{"formula": "Li3Mg5Ti2Mo4Rh2", "sg": "P21/m", "xc": "ML-DFT-r2SCAN", "opaque-surface solar absorptance α_sol [%]": 38.8}
{"formula": "Ba3Ga2Mg2Zn4", "sg": "I-4m2, #119", "xc": "ML-DFT-r2SCAN", "opaque-surface solar absorptance α_sol [%]": 40.0}
{"formula": "Ca2In6LaMg3Zn6", "sg": "P-3m1, #164", "xc": "ML-DFT-r2SCAN", "opaque-surface solar absorptance α_sol [%]": 32.2}
{"formula": "BiPt5Zn", "sg": "P4/mmm, #123", "xc": "ML-DFT-r2SCAN", "opaque-surface solar absorptance α_sol [%]": 32.5}
{"formula": "AsCaPd", "sg": "P6_3/mmc, #194", "xc": "ML-DFT-r2SCAN", "opaque-surface solar absorptance α_sol [%]": 49.2}
{"formula": "Ga2La8Ru", "sg": "C2/m, #12", "xc": "ML-DFT-r2SCAN", "opaque-surface solar absorptance α_sol [%]": 36.9}
{"formula": "Y8AsTa3Se4", "sg": "Fmmm", "xc": "ML-DFT-r2SCAN", "opaque-surface solar absorptance α_sol [%]": 54.8}
{"formula": "C2TeZr4", "sg": "Cmcm, #63", "xc": "ML-DFT-r2SCAN", "opaque-surface solar absorptance α_sol [%]": 48.3}
{"formula": "Al4Cr2Zr", "sg": "I4/mmm, #139", "xc": "ML-DFT-r2SCAN", "opaque-surface solar absorptance α_sol [%]": 47.0}
{"formula": "Sr2AuGa2", "sg": "P-31m", "xc": "ML-DFT-r2SCAN", "opaque-surface solar absorptance α_sol [%]": 43.9}
{"formula": "Ge3NiOsPtZr3", "sg": "P-6, #174", "xc": "ML-DFT-r2SCAN", "opaque-surface solar absorptance α_sol [%]": 47.9}
{"formula": "Ga4PtRh", "sg": "P4/mmm, #123", "xc": "ML-DFT-r2SCAN", "opaque-surface solar absorptance α_sol [%]": 23.7}